Machine-learning estimates, not calculations

film of hexagonal close-packed Os(10$\bar{1}$0) on CrB-type TaB(111)
functional: estimated r2SCAN+rVV10
work of separation: 5.88 J/m²